# A fitted model's guesses for possibly hypothetical materials (not first-principles results)

With ML-DFT-r2SCAN, we obtain for YScCu$_2$As$_4$ in #164 an unscreened plasma frequency of 4.36 eV. Calculations on Sc$_3$As$_2$Se in #146 with ML-DFT-r2SCAN yield an unscreened plasma frequency of 3.72 eV.